Estimated by a model fitted to DFT

crystal & system & theory & rate-limiting migration barrier [eV] \\
\hline
rutile TiO2 & Pt in interstitial configuration in charge state 0 & ML-estimated r2SCAN & 1 \\